Estimates for ideal, clean interfaces

[ML-predicted r2SCAN+rVV10] R-3 Y6WO12(10-11) on Pnma SrCaSi(001): work of separation (WoS) = 1.45 J/m2
[ML-predicted r2SCAN+rVV10] rutile-type RuO2(100) covered by Na(110) (remark: this method has passed no lab check, and failed one on pairs that react): interfacial cleavage energy = 2.02 J/m2
[ML-predicted r2SCAN+rVV10] P6_3/m Nb3Te4(10-10) on Pnma PdSi(011): work of separation (WoS) = 1.51 J/m2
[ML-predicted r2SCAN+rVV10] In(101) on B-ended Ta2B(001) (CuAl2 structure) (remark: this method has passed no lab check, and failed one on pairs that react): interfacial cleavage energy = 2.11 J/m2
[ML-predicted r2SCAN+rVV10] R-3m PtCoO2(11-20) on Immm RbO(013) (remark: this method failed a lab check: work of separation): work of separation (WoS) = 0.42 J/m2
[ML-predicted r2SCAN+rVV10] Fm-3m Co2FeAl(110) on R-3m KHoS2(10-14) (remark: this method failed a lab check: work of separation): work of separation (WoS) = 1.31 J/m2
[ML-predicted r2SCAN+rVV10] Fm-3m Cu(111) on P-3m1 SrMg2As2(0001) (remark: this method failed a lab check: work of separation): work of separation (WoS) = 1.41 J/m2
[ML-predicted r2SCAN+rVV10] P-62m TaN(11-20) on Pm-3m SrZrO3(100) (remark: this method failed a lab check: work of separation): work of separation (WoS) = 1.67 J/m2
[ML-predicted r2SCAN+rVV10] P6_3/mmc Ti2AlN(0001) on I-42d AgAlSe2(103) (remark: this method failed a lab check: work of separation): work of separation (WoS) = 2.77 J/m2
[ML-predicted r2SCAN+rVV10] Pm-3m HoRh(110) on Fm-3m Rb2O(110) (remark: this method failed a lab check: work of separation): work of separation (WoS) = 1.46 J/m2
[ML-predicted r2SCAN+rVV10] P4/nmm LaCuOSe(100) on R-3m RbDyS2(10-14): work of separation (WoS) = 1.07 J/m2
[ML-predicted r2SCAN+rVV10] Pm-3m MgAu(110) on I4/m Ti4O5(001): work of separation (WoS) = 1.41 J/m2
[ML-predicted r2SCAN+rVV10] MgB-ended aluminium diboride-type MgB2(10−14) covered by Tl(0001) (remark: this method has passed no lab check, and failed one on pairs that react): interfacial cleavage energy = 1.3 J/m2
[ML-predicted r2SCAN+rVV10] Pm-3m PrCd(111) on R-3m PtCoO2(0001): work of separation (WoS) = 4.72 J/m2
[ML-predicted r2SCAN+rVV10] Pm-3m ThTe(100) on Pnnm CuSe2(010): work of separation (WoS) = 4.6 J/m2
[ML-predicted r2SCAN+rVV10] Cmcm YSi(010) on P63/m AcCl3(10-10) (remark: this method failed a lab check: work of separation): work of separation (WoS) = 0.46 J/m2
[ML-predicted r2SCAN+rVV10] P2_13 RhSi(100) on Pm-3m TmIn3(110): work of separation (WoS) = 2.35 J/m2
[ML-predicted r2SCAN+rVV10] Fm-3m TbTe(100) on P6_3/mmc Ti2AlN(0001): work of separation (WoS) = 2.25 J/m2
[ML-predicted r2SCAN+rVV10] P6_3/mmc Ta2AlC(0001) on Fdd2 Ag2O3(110) (remark: this method failed a lab check: work of separation): work of separation (WoS) = 9.59 J/m2
[ML-predicted r2SCAN+rVV10] TaN-ended ε-Fe2N-type Ta2N(10−11) covered by Zn(0001) (remark: this method has passed no lab check, and failed one on pairs that react): interfacial cleavage energy = 2.01 J/m2
[ML-predicted r2SCAN+rVV10] Pm-3n W(110) on R-3m SrZrN2(10-14) (remark: this method failed a lab check: work of separation): work of separation (WoS) = 2.62 J/m2
[ML-predicted r2SCAN+rVV10] P4/nmm HfSiS(001) on P6_3/mmc Zn(0001): work of separation (WoS) = 0.49 J/m2
[ML-predicted r2SCAN+rVV10] I4/mmm In(110) on Pmn21 Ag3PSe4(010) (remark: this method failed a lab check: work of separation): work of separation (WoS) = 0.6 J/m2
[ML-predicted r2SCAN+rVV10] Fm-3m Xe(110) on P-4m2 AlInAs2(001) [zincblende (100)]: work of separation (WoS) = 0.17 J/m2